Estimates for ideal, clean interfaces

With ML-predicted r²SCAN+rVV10, we obtain for SrAl₄O₇(110) with a PdHg(101) overlayer (remark: this method failed a lab check: work of separation) a work of separation of 0.94 J/m².
Calculations on Fm-3m Co2MnSi(211) on P-6m2 WC(11-20) with ML-predicted r²SCAN+rVV10 yield a work of separation of 4.09 J/m².